These calculated values have been blurred a little, so none is exact.

For P-3m1 SnS2(0001) on F-43m GaN(111)A, the work of separation at the approximate r2SCAN+rVV10 level of theory is about 0.6 J/m².
The entry for a defect pair of a substitutional P impurity at the Si site and a H interstitial defect (P_Si–H_i) in zircon-type HfSiO4 records the approximate HSE binding energy (positive if they attract) (P_Si(+1) + H_i(-1) → P_Si–H_i(0)) as about 0.92 eV.
Result for an oxygen divacancy (VO–VO) in rutile GeO2 (#136), approximate PBE0 level, binding energy (positive if they attract) (v_O(0) + v_O(0) → v_O–v_O(0)): about 0.89 eV.
Checked the approximate r2SCAN+rVV10 work of separation for a cubic La (111)/monoclinic Sc2Si2O7 (110) stack (remark: this method failed a lab check: work of separation) and got about 1.6 J/m².
The entry for Ru in the Au matrix (T = 750 K) records the approximate r²SCAN free energy of segregation to grain boundaries as 0.0 eV.
This section concerns a defect pair of a substitutional Mg impurity at the In site and a substitutional Ti impurity at the In site (MgIn–TiIn) in bixbyite In2O3 (remark: the host may rearrange around Mg_In–Ti_In(+2)), whose transition level above valence band (+2/+1) in approximate HSE is about 0.56 eV.
Approximate r²SCAN predicts the segregation energy (from the interior of Ge) for the GaAs/Ge(001) heterojunction with Se replacing an interfacial Ge atom (0.78 x 10^14 cm^-2) to be about -0.5 eV.
Entry for a defect pair of a substitutional C impurity at the B site and a missing N atom (CB–VN) in h-BN (#194) (remark: C_B–v_N can rearrange into a lower defect): approximate PBE0 binding energy (positive if they attract) (C_B(0) + v_N(0) → C_B–v_N(0)) = about 1.92 eV.
For α-Ti2Se (100) on top of cubic La2Hf2O7 (110) (remark: this method failed a lab check: a barrier's change between two metals on one substrate), the electron barrier expected from approximate r2SCAN+rVV10 with HSE06 band edges is 1.83 eV.
